Estimates, from a fitted model

At 300 K, CoMg2O has an ML-estimated lattice contribution to the thermal conductivity of 3.45 W/(m K).
So the ML-estimated lattice contribution to the thermal conductivity of Br3SbSi is 0.76 W/(m K).